These calculated values have been blurred a little, so none is exact

indium gallium zinc oxide (InGaZnO4) (space group P2/m, #10), pair made of the F interstitial and a Hf-for-In substitution, modeled as an ordered alloy
functional: approximate HSE
remark: the host may rearrange around Hf_In–F_i(+1); Hf_In–F_i can rearrange into a lower defect; F_i can rearrange into a lower defect
binding energy Eb (Hf_In^• + F_i^× -> (Hf_In-F_i)^•, isolated defects minus complex): 0.13 eV

ZrSiO4 (space group I41/amd), Al on Si's site next to interstitial H
functional: approximate HSE
(0/2-) defect level below the bottom of the conduction band: 0.57 eV

zinc-blende gallium monophosphide, pair made of the H interstitial and a Si-for-Ga substitution
functional: approximate HSE
binding energy Eb (Si_Ga^• + H_i′ -> (Si_Ga-H_i)^×, isolated defects minus complex): 1.37 eV

monoclinic hafnium(IV) oxide (space group P2_1/c, #14), pair made of a N-for-O substitution and a La-for-Hf substitution
functional: approximate HSE
remark: La_Hf–N_O(+1) has rearranged away from the named sites; the host may rearrange around La_Hf–N_O(+1)
binding energy Eb (La_Hf′ + N_O^•• -> (La_Hf-N_O)^•, isolated defects minus complex): 1.48 eV

diamond-cubic Ge (space group Fd-3m), Ga on Ge's site next to interstitial O
functional: approximate HSE
binding energy Eb (neutral defects, isolated defects minus complex): -0.56 eV

diamond cubic Si (space group Fd-3m), Ge on Si's site next to Se on Si's site
functional: approximate HSE
binding energy Eb (Ge_Si^× + Se_Si^•• -> (Ge_Si-Se_Si)^••, isolated defects minus complex): -0.19 eV

alpha-gallium mononitride, pair made of the F interstitial and an In-for-Ga substitution
functional: approximate HSE
remark: In_Ga–F_i can rearrange into a lower defect; F_i can rearrange into a lower defect
binding energy Eb (neutral defects, isolated defects minus complex): -0.07 eV

hafnium zirconate (HfZrO4) (space group Pc, #7), pair made of an O-site vacancy and a W-for-Hf substitution, modeled as an ordered alloy
functional: approximate HSE
binding energy Eb (neutral defects, isolated defects minus complex): 0.89 eV

baddeleyite (zirconium(IV) oxide), pair made of a Zr-site vacancy and a Ti-for-Zr substitution
functional: approximate HSE
remark: Ti_Zr–v_Zr can rearrange into a lower defect; v_Zr can rearrange into a lower defect
binding energy Eb (Ti_Zr^× + V_Zr′′′′ -> (Ti_Zr-V_Zr)′′′′, isolated defects minus complex): 0.61 eV

alpha-quartz silicon(IV) oxide, pair made of a Mg-for-Si substitution and a Ga-for-Si substitution
functional: approximate HSE
remark: the host may rearrange around Mg_Si(0)
binding energy Eb (Ga_Si′ + Mg_Si^× -> (Ga_Si-Mg_Si)′, isolated defects minus complex): 1.33 eV

4H-carborundum, pair made of the H interstitial and a Si-site vacancy
functional: approximate HSE
remark: v_Si–H_i can rearrange into a lower defect
(2-/3-) defect level below the bottom of the conduction band: 0.46 eV

cubic indium monophosphide (space group F-43m, #216), pair made of a P-site vacancy and a Sn-for-In substitution
functional: approximate HSE
binding energy Eb (Sn_In^• + V_P′ -> (Sn_In-V_P)^×, isolated defects minus complex): 0.81 eV

β-gallium sesquioxide, interstitial Na diffusion, q = +1
functional: approximate r²SCAN
migration energy along [0 1 0]: 0.78 eV

tetragonal SrTiO3 (space group I4/mcm), F on O's site next to interstitial H
functional: approximate HSE
remark: sensitive to the host's soft mode; the perfect host can distort, which the reference lacks
binding energy Eb (F_O^• + H_i^• -> (F_O-H_i)^••, isolated defects minus complex): 0.02 eV

MgO (space group Fm-3m), Na on Mg's site next to a vacancy of O
functional: approximate HSE
(0/1-) defect level above the top of the valence band: 4.7 eV

zinc-blende gallium monoarsenide, pair made of the H interstitial and an O-for-As substitution
functional: approximate HSE
binding energy Eb (O_As^• + H_i′ -> (O_As-H_i)^×, isolated defects minus complex): 1.84 eV